Output of a DFT surrogate for materials that may not exist.

Formula	Space group	System	Theory	Remark	Ionization energy [eV]
Ac5NO2S4	#12	(201) slab, from the bulk band edges	ML-HSE06	-	4.78
As2Cd2CuO8	#2	(001) slab, from the bulk band edges	ML-r²SCAN	-	7.13
As2Cu2O10U	#12	(001) slab, from the bulk band edges	ML-r²SCAN	-	7.34
GeIn4Sb2Te	#121	(101) slab, from the bulk band edges	ML-r2SCAN+rVV10	-	4.83
Al8Cd3MgSe16	#82	(110) slab, from the bulk band edges	ML-HSE06	-	7.10
KGaMo2O8	C2/m	(101) surface, from the bulk band edges	ML-r²SCAN	-	8.14
CuLiMgS4Si	#4	(111) slab, from the bulk band edges	ML-r²SCAN	-	5.43
lithium aluminum disulfide	#33	(130) slab, from the bulk band edges	ML-r2SCAN+rVV10	-	7.07
KPrSe2	#166	(10-14) slab, from the bulk band edges	ML-HSE06	4f levels left out	5.24
LiZn2InTe4	Cmcm	(130) surface, from the bulk band edges	ML-r²SCAN	-	5.48
O11Sb2W2	#155	(11-23) slab, from the bulk band edges	ML-r²SCAN	-	9.04
KNbS3	#62	(101) slab, from the bulk band edges	ML-HSE06	-	5.76